Neural-network predictions for possibly hypothetical materials (not first-principles results):

* Sc2RhZn [Fm-3m]: ML-DFT-r2SCAN interband imaginary permittivity ε″ at 0.75 eV 33.9